Learned estimates of DFT results for real and hypothetical materials (not simulated directly)

ML-HSE06 run on Sr4Mg3BeS2O6 (I-42d) finished: predicted band gap E_g = 4.56 eV
ML-HSE06 run on GdNpO4 (P4/mmm) finished: predicted band gap E_g = 2.10 eV
ML-HSE06 run on C13H18F2FeN4O (P1) finished: predicted band gap E_g = 4.09 eV
ML-HSE06 run on Na2HfAs3S2O8 (P2/m) finished: predicted band gap E_g = 2.66 eV
ML-HSE06 run on Cd3GeO5 (P1) finished: predicted band gap E_g = 1.99 eV
ML-HSE06+D3 run on TlIn3P4S16 (P-4) finished: predicted band gap E_g = 2.55 eV
ML-GW (G₀W₀@r2SCAN) run on LuGa3C3 (P63/mmc) finished: predicted band gap E_g = 0.87 eV
ML-HSE06 run on Mg2Al2O5 (Pbam) finished: predicted band gap E_g = 6.15 eV
ML-HSE06 run on CsRbAl2Ge2O8 (P31c) finished: predicted band gap E_g = 5.79 eV
ML-HSE06 run on CaSn(SO4)3 (R3c) finished: predicted band gap E_g = 4.89 eV
ML-HSE06 run on Rb4RhSI12 (P4/mmm) finished: predicted band gap E_g = 0.00 eV
ML-HSE06 run on NaTlUO4 (I4mm) finished: predicted band gap E_g = 3.52 eV
ML-HSE06 run on Sr2TiSb2Te4 (I41/amd) finished: predicted band gap E_g = 0.00 eV
ML-DD-r2SCANH with spin-orbit coupling run on Tl2PbZrSe4 (P-3m1) finished: predicted band gap E_g = 0.66 eV
ML-GW (G₀W₀@HSE06) run on BiAl3Te6 (P63/mcm) finished: predicted band gap E_g = 1.90 eV
ML-DD-r2SCANH with spin-orbit coupling run on AuGaGeSe4 (I-4) finished: predicted band gap E_g = 1.66 eV
ML-GW (G₀W₀@r2SCAN) run on K2Hf(PO4)2 (P-3) finished: predicted band gap E_g = 8.67 eV
ML-HSE06 run on ZnGaGeN3 (Cc) finished: predicted band gap E_g = 3.13 eV
ML-HSE06 run on Y3TiZn4Au4 (P2/m) finished: predicted band gap E_g = 0.00 eV
ML-DD-RSH-CAM with spin-orbit coupling run on Ti3NbY3O13 (R3) finished: predicted band gap E_g = 5.57 eV
ML-GW (G₀W₀@r2SCAN) run on Si2SeTe3 (Cm) finished: predicted band gap E_g = 2.12 eV
ML-HSE06 run on Sr3ZnTc2O8 (P-3) finished: predicted band gap E_g = 2.84 eV
ML-HSE06 run on K5La4Ge4O16F (I-4) finished: predicted band gap E_g = 5.93 eV
ML-HSE06 run on tetraphosphorus heptaoxide (P21/c) finished: predicted band gap E_g = 5.30 eV